Machine-learning estimates for materials that may not exist:

- CdHg2Te3 [Cc], neutral Te vacancy defect, Te-rich: ML-r²SCAN+rVV10 defect formation energy 1.64 eV
- amorphous Al84Te16 oxide: ML-r²SCAN+rVV10 (remark: a learned potential made the glass) Young's modulus 133 GPa
- amorphous As14Si8S58Se20: ML-r²SCAN+D3 (remark: a learned potential made the glass) formation energy -0.11 eV/atom
- K2MnGaH3F10 [P21]: ML-DFT-HSE06 predicted band gap 5.70 eV